Approximate values from a learned model for known or invented materials

When the Al<sub>0.25</sub>Ga<sub>0.75</sub>As<sub>0.8125</sub>P<sub>0.1875</sub>/GaP<sub>0.4375</sub>As<sub>0.5625</sub> heterojunction on a (001) InP substrate is calculated with ML-HSE06 + SOC (remark: this method failed a lab check), the VBM of Al<sub>0.25</sub>Ga<sub>0.75</sub>As<sub>0.8125</sub>P<sub>0.1875</sub> relative to GaAs<sub>0.5625</sub>P<sub>0.4375</sub> is -0.08 eV.
We ran ML-HSE06 + SOC on the Cd<sub>0.6875</sub>Zn<sub>0.3125</sub>Se/MgS heterojunction on a (110) Al<sub>0.5625</sub>Ga<sub>0.4375</sub>As substrate (remark: this method failed a lab check) and found that its VBM of Zn<sub>0.3125</sub>Cd<sub>0.6875</sub>Se relative to MgS is 1.81 eV.
We ran ML-HSE06 + SOC on the Ga<sub>0.3125</sub>In<sub>0.6875</sub>As/AlSb heterojunction on a (110) GaSb substrate (remark: this method failed a lab check) and found that its VBM of In<sub>0.6875</sub>Ga<sub>0.3125</sub>As relative to AlSb is -0.15 eV.
We ran ML-HSE06 + SOC on the Mg<sub>0.4375</sub>Zn<sub>0.5625</sub>Te/Hg<sub>0.4375</sub>Zn<sub>0.5625</sub>S<sub>0.125</sub>Te<sub>0.875</sub> heterojunction on a (110) InAs substrate (remark: this method failed a lab check) and found that its VBM of Zn<sub>0.5625</sub>Mg<sub>0.4375</sub>Te relative to Hg<sub>0.4375</sub>Zn<sub>0.5625</sub>S<sub>0.125</sub>Te<sub>0.875</sub> is -0.45 eV.